# A fitted model's guesses for materials that may not exist

| Crystal | Space group | Case | Method | Phonon thermal diffusivity [mm²/s] |
|---|---|---|---|---|
| Mg2CdSnTeS3 | Cm | at 300 K | ML-r2SCAN+rVV10 | 1.86 |
| Ta₂HfO₇ | Ima2 | temperature: 300 K | ML-r2SCAN+rVV10 | 1.48 |
| RhPSe | P2₁3 | temperature: 300 K | ML-DFT (r2SCAN) | 16.3 |
| gadolinium tantalate | C2/c | temperature: 300 K | ML-DFT (r2SCAN) | 2.18 |